Estimated by a model fitted to DFT

{"compound": "wurtzite AlN", "space_group": "P63mc", "system": "Ga_Al-Mn_Al complex", "method": "ML-HSE06", "remark": "shallow levels aren't counted", "position of the 0/-1 level above the VBM [eV]": 2.35}
{"compound": "4H-SiC", "space_group": "P63mc", "system": "complex of interstitial F and one Pd atom in place of a host C atom at nearest-neighbour separation", "method": "ML-predicted HSE06", "binding energy of the complex formed via Pd_C(+1) + F_i(+1) → Pd_C–F_i(+2) [eV]": 1.3}
{"compound": "o-HfO2", "space_group": "Pca21", "system": "Ca occupying one Hf site and S on the O sublattice on neighbouring sites", "method": "ML-predicted HSE06", "remark": "shallow levels aren't counted", "transition level above valence band (+2/0) [eV]": 1.9}
{"compound": "β-Si3N4", "system": "Zr atom occupying a Si site beside a Sr atom occupying a Si site", "method": "estimated HSE06", "charge-conserving binding energy for Sr_Si(+1) + Zr_Si(0) → Sr_Si–Zr_Si(+1) [eV]": 0.49}